Machine-learning estimates, not calculations

At the estimated HSE06 hybrid DFT level, N-site C paired with Si-site Sn in β-Si3N4 shows an E_bind (energy released on pairing) for (C_N–Sn_Si)^{•} from C_N^{•} + Sn_Si^{×} of 0.32 eV. According to ML-HSE06 hybrid DFT, Mo on W's site next to Si on Se's site in 2H-WSe2 (P63/mmc) has an E_bind (energy released on pairing) for neutral pair from neutral constituents of 0 eV. According to ML-predicted HSE06 hybrid DFT, Hf-site K paired with a Hf vacancy defect in monoclinic ZrHfO4 (#7) (ordered alloy) has an E_bind (energy released on pairing) for (K_Hf–Vac_Hf)′′′′′ from K_Hf′′′ + Vac_Hf′′ of 0.8 eV. At the ML-HSE06 hybrid DFT level, P-site Ga paired with P-site O in InP shows an E_bind (energy released on pairing) for (Ga_P–O_P)^{×} from Ga_P′ + O_P^{•} of 0.65 eV. At the surrogate HSE06 hybrid DFT level, substitutional Sn paired with Fe in an interstitial position in Si shows an E_bind (energy released on pairing) for (Sn_Si–Fe_i)^{×} from Sn_Si^{×} + Fe_i^{×} of -0.01 eV. At the ML-HSE06 hybrid DFT level, In-site Ag paired with a Zn vacancy defect in monoclinic ZnGaInO4 (#10) (ordered alloy) shows an E_bind (energy released on pairing) for EF at the CBM of -1.21 eV. At the ML-HSE06 hybrid DFT level, substitutional S paired with O in an interstitial position in diamond (C) shows an E_bind (energy released on pairing) for EF at the CBM of 2.86 eV. At the estimated HSE06 hybrid DFT level, Ga-site Sc paired with N-site Se in GaN shows an E_bind (energy released on pairing) for neutral pair from neutral constituents of -0.03 eV.